a-CaCuO$_{2}$/1L WS$_{2}$ stack; ML-r2SCAN with hybrid band edges (remark: a learned potential made the glass; this method failed a lab check); conduction-edge offset (CaCuO$_{2}$ relative to WS$_{2}$) 2.0 eV
a-InO$_{0.91}$N$_{0.39}$/GaN stack; ML-r2SCAN with hybrid band edges (remark: a learned potential made the glass; this method failed a lab check); conduction-edge offset (In$_{1}$O$_{0.91}$N$_{0.39}$ relative to GaN) -1.5 eV
a-Ti$_{0.8}$Hf$_{0.2}$O$_{2}$/GaAs stack; ML-r2SCAN with hybrid band edges (remark: a learned potential made the glass; this method failed a lab check); conduction-edge offset (Ti$_{0.8}$Hf$_{0.2}$O$_{2}$ relative to GaAs) 0.7 eV
amorphous Sc0.9Al0.1O1.5 on SiGe; ML-r2SCAN with hybrid band edges (remark: a learned potential made the glass; this method failed a lab check); conduction-edge offset (Sc$_{0.9}$Al$_{0.1}$O$_{1.5}$ relative to SiGe) 2.1 eV
amorphous Ho0.6Ti0.4O1.7 on GaN; ML-r2SCAN with hybrid band edges (remark: a learned potential made the glass; this method failed a lab check; 4f levels left out); conduction-edge offset (Ho$_{0.6}$Ti$_{0.4}$O$_{1.7}$ relative to GaN) 1.2 eV
a-Lu$_{2}$Zr$_{2}$O$_{7}$/1L MoTe$_{2}$ stack; ML-r2SCAN with hybrid band edges (remark: a learned potential made the glass; this method failed a lab check); conduction-edge offset (Lu$_{2}$Zr$_{2}$O$_{7}$ relative to MoTe$_{2}$) 2.2 eV
a-AlO$_{0.33}$N$_{0.78}$/1L MoSe$_{2}$ stack; ML-r2SCAN with hybrid band edges (remark: a learned potential made the glass; this method failed a lab check); conduction-edge offset (Al$_{1}$O$_{0.33}$N$_{0.78}$ relative to MoSe$_{2}$) 1.2 eV
a-Hf$_{0.8}$Ca$_{0.2}$O$_{1.8}$/InP stack; ML-r2SCAN with hybrid band edges (remark: a learned potential made the glass; this method failed a lab check); conduction-edge offset (Hf$_{0.8}$Ca$_{0.2}$O$_{1.8}$ relative to InP) 2.7 eV
amorphous Ta0.9Hf0.1O2.45 on 4H-SiC; ML-r2SCAN with hybrid band edges (remark: a learned potential made the glass; this method failed a lab check); conduction-edge offset (Ta$_{0.9}$Hf$_{0.1}$O$_{2.45}$ relative to 4H-SiC) 0.4 eV
a-Ta$_{0.6}$La$_{0.4}$O$_{2.1}$/Si stack; ML-r2SCAN with hybrid band edges (remark: a learned potential made the glass; this method failed a lab check); conduction-edge offset (Ta$_{0.6}$La$_{0.4}$O$_{2.1}$ relative to Si) 1.3 eV
a-TiO$_{2}$/3C-SiC stack; ML-r2SCAN with hybrid band edges (remark: a learned potential made the glass; this method failed a lab check); conduction-edge offset (TiO$_{2}$ relative to 3C-SiC) 0.7 eV
a-Zn$_{0.7}$Zr$_{0.3}$O$_{0.79}$N$_{0.34}$/4H-SiC stack; ML-r2SCAN with hybrid band edges (remark: a learned potential made the glass; this method failed a lab check); conduction-edge offset (Zn$_{0.7}$Zr$_{0.3}$O$_{0.79}$N$_{0.34}$ relative to 4H-SiC) -1.1 eV
a-Mg$_{0.6}$Hf$_{0.4}$O$_{1.4}$/GaN stack; ML-r2SCAN with hybrid band edges (remark: a learned potential made the glass; this method failed a lab check); conduction-edge offset (Mg$_{0.6}$Hf$_{0.4}$O$_{1.4}$ relative to GaN) 1.6 eV
a-HfTiO$_{4}$/InAlAs$_{2}$ stack; ML-r2SCAN with hybrid band edges (remark: a learned potential made the glass; this method failed a lab check); conduction-edge offset (HfTiO$_{4}$ relative to InAlAs$_{2}$) 0.9 eV
a-Ba$_{0.5}$Si$_{0.5}$O$_{1.29}$N$_{0.14}$/InP stack; ML-r2SCAN with hybrid band edges (remark: a learned potential made the glass; this method failed a lab check); conduction-edge offset (Ba$_{0.5}$Si$_{0.5}$O$_{1.29}$N$_{0.14}$ relative to InP) 2.8 eV
a-GaNbO$_{4}$/SiGe stack; ML-r2SCAN with hybrid band edges (remark: a learned potential made the glass; this method failed a lab check); conduction-edge offset (GaNbO$_{4}$ relative to SiGe) 0.7 eV
a-Hf$_{0.7}$Ga$_{0.3}$O$_{1.59}$N$_{0.18}$/SiGe stack; ML-r2SCAN with hybrid band edges (remark: a learned potential made the glass; this method failed a lab check); conduction-edge offset (Hf$_{0.7}$Ga$_{0.3}$O$_{1.59}$N$_{0.18}$ relative to SiGe) 1.6 eV
a-Hf$_{0.8}$Mg$_{0.2}$O$_{1.8}$/4H-SiC stack; ML-r2SCAN with hybrid band edges (remark: a learned potential made the glass; this method failed a lab check); conduction-edge offset (Hf$_{0.8}$Mg$_{0.2}$O$_{1.8}$ relative to 4H-SiC) 0.9 eV
a-Ga$_{0.6}$Y$_{0.4}$O$_{0.91}$N$_{0.39}$/Ge stack; ML-r2SCAN with hybrid band edges (remark: a learned potential made the glass; this method failed a lab check); conduction-edge offset (Ga$_{0.6}$Y$_{0.4}$O$_{0.91}$N$_{0.39}$ relative to Ge) 1.2 eV
a-Zr$_{0.8}$La$_{0.2}$O$_{1.9}$/4H-SiC stack; ML-r2SCAN with hybrid band edges (remark: a learned potential made the glass; this method failed a lab check); conduction-edge offset (Zr$_{0.8}$La$_{0.2}$O$_{1.9}$ relative to 4H-SiC) 0.3 eV
a-LaLuO$_{3}$/GaN stack; ML-r2SCAN with hybrid band edges (remark: a learned potential made the glass; this method failed a lab check); conduction-edge offset (LaLuO$_{3}$ relative to GaN) 1.6 eV
amorphous Ho0.9Si0.1O1.55 on monolayer WSe2; ML-r2SCAN with hybrid band edges (remark: a learned potential made the glass; this method failed a lab check; 4f levels left out); conduction-edge offset (Ho$_{0.9}$Si$_{0.1}$O$_{1.55}$ relative to WSe$_{2}$) 2.6 eV
a-Al$_{0.9}$Ba$_{0.1}$O$_{1.45}$/1L WS$_{2}$ stack; ML-r2SCAN with hybrid band edges (remark: a learned potential made the glass; this method failed a lab check); conduction-edge offset (Al$_{0.9}$Ba$_{0.1}$O$_{1.45}$ relative to WS$_{2}$) 2.3 eV
a-NdPO$_{4}$/GaN stack; ML-r2SCAN with hybrid band edges (remark: a learned potential made the glass; this method failed a lab check; 4f levels left out); conduction-edge offset (NdPO$_{4}$ relative to GaN) 3.3 eV